Estimated by a model fitted to DFT

{"compound": "wurtzite GaN", "system": "extra, interstitial oxygen atom beside a gallium vacancy", "method": "ML-HSE06", "remark": "shallow levels aren't counted", "+2/+1 thermodynamic level (from VBM) [eV]": 0.21}
{"compound": "α-Al2O3", "system": "C_O-Sn_Al complex", "method": "ML-predicted HSE06", "binding energy (positive if they attract) (C_O(+6) + Sn_Al(+1) → C_O–Sn_Al(+7)) [eV]": -3.04}
{"compound": "baddeleyite-type HfO2", "system": "Be substituting for Hf paired with a W atom occupying a Hf site", "method": "ML-HSE06", "stabilization energy of the pair in Be_Hf(-2) + W_Hf(-1) → Be_Hf–W_Hf(-3) [eV]": -0.21}
{"compound": "SiC", "space_group": "F-43m", "system": "Ca(i)^+2, 3C", "method": "ML-predicted r2SCAN", "hopping barrier for long-range diffusion [eV]": 2.25}
{"compound": "wurtzite BeO", "space_group": "P63mc", "system": "fluorine on the oxygen site paired with substitutional hafnium on the beryllium sublattice", "method": "ML-estimated HSE06", "complex binding energy, F_O(+1) + Hf_Be(0) → F_O–Hf_Be(+1) [eV]": 1.7}
{"compound": "zinc-blende InP", "system": "substitutional O on the P site with Na at an interstitial site as its nearest neighbour", "method": "ML-HSE06", "remark": "shallow levels aren't counted", "position of the +1/0 level above the VBM [eV]": 1.02}
{"compound": "Hf0.5Zr0.5O2 in hafnia's polar orthorhombic form, with Hf and Zr in alternate (001) planes", "system": "complex of a single As atom replacing Zr and Ga occupying one Zr site at nearest-neighbour separation", "method": "ML-HSE06", "binding energy (Fermi level at mid-gap) [eV]": 0.5}
{"compound": "monoclinic ZrO2", "system": "Sb_Zr substitution beside an Al atom occupying a Zr site", "method": "ML-estimated HSE06", "neutral binding energy [eV]": 3.35}